The numbers that follow are not calculations or measurements: all are machine-learned estimates of what the specified method would give. Some random noise has been added.

With the surrogate r2SCAN functional, the segregation energy per dopant atom for the Ni_i defect at the Ti/Si(001) interface (remark: an idealized interface) works out to about -1.9 eV.
Note that the surrogate r2SCAN interfacial segregation energy (energy at the preferred interface site, taking the semiconductor interior as zero) for the Zn_Si substitutional defect at the interface that SiGe(110) forms with TiSi2 (remark: an idealized interface) is -0.88 eV.
Based on surrogate r2SCAN, the interfacial dopant segregation energy for the Pt2Ge/Ge(001) interface with one Zn atom in an interstitial position (remark: an idealized interface) is estimated at -2.38 eV.
In the case of Bi at a site normally held by Si at the buried interface of RuO2 (rutile type)-covered Si(110) (remark: an idealized interface), the bulk-to-interface segregation energy from surrogate r2SCAN is about -0.8 eV.
System: a single Ti interstitial at the interface of Si(110) with an overlayer of NiAl (remark: an idealized interface); functional: surrogate r2SCAN; dopant segregation energy: -1.83 eV.
Entry for substitutional C at an interface site in the amorphous Ba0.8La0.2O1.1/Si(001) stack (remark: an idealized interface; a learned potential made the glass): surrogate r2SCAN bulk-to-interface segregation energy = -1.4 eV.
In the surrogate r2SCAN description of the Ir2Si (Co2Si type)/SiGe(110) heterointerface hosting Se on a host lattice site (remark: an idealized interface), the dopant segregation energy is about -1.77 eV.
The surrogate r2SCAN prediction for the dopant segregation energy of an interstitial Hf atom at the junction of CoAl and Si(001) (remark: an idealized interface) is about -3.18 eV.
As for the S_Si substitutional defect at the buried interface of CuAl-covered Si(110) (remark: an idealized interface), the segregation energy (negative when the best interface site is more stable than a site inside the semiconductor) with surrogate r2SCAN comes out at -2.82 eV.
The best-site segregation energy (interface minus semiconductor interior) for an extra H atom between lattice sites at the junction of Au3Zn and Si(111) (remark: an idealized interface), according to surrogate r2SCAN, is -1.14 eV.
What does surrogate r2SCAN give for the segregation energy (final minus initial energy as the dopant leaves the semiconductor interior for the best interface site) of substitutional Sb at an interface site in the amorphous Ga2O3/Ge(001) stack (remark: an idealized interface; a learned potential made the glass)? -0.24 eV.
Question: For interstitial Li located at the Si(001)/Ti boundary (remark: an idealized interface), what is the segregation energy (energy change on moving the dopant from inside the semiconductor to its most stable interface site) in surrogate r2SCAN? Answer: -0.5 eV.
The segregation energy (dopant energy at the best interface site minus that inside the semiconductor) that surrogate r2SCAN assigns to one C atom in an interstitial position at the buried interface of amorphous Al0.6Ti0.4O1.7-covered Si(001) (remark: an idealized interface; a learned potential made the glass) is -1.39 eV.
With surrogate r2SCAN, the segregation energy (final minus initial energy as the dopant leaves the semiconductor interior for the best interface site) for one Al atom in place of a host Si atom at the interface that Si(110) forms with VN (rock salt) (remark: an idealized interface) is -2.2 eV.
We report the surrogate r2SCAN segregation energy (final minus initial energy as the dopant leaves the semiconductor interior for the best interface site) for S substituting for Ge at the interface of Ge(001) with an overlayer of amorphous Al2Si2O7 (remark: an idealized interface; a learned potential made the glass) as -3.12 eV.
Modelling a single W interstitial at the interface of Y5Ge3 on Si(001) (remark: an idealized interface) with surrogate r2SCAN, one finds that the segregation energy per atom (most stable interface position minus a position inside the semiconductor) is -2.4 eV.
What does surrogate r2SCAN give for the segregation energy (energy change on moving the dopant from inside the semiconductor to its most stable interface site) of Hf3Si2 (U3Si2 type) on Si(001) with substitutional S at the interface (remark: an idealized interface)? -3.1 eV.
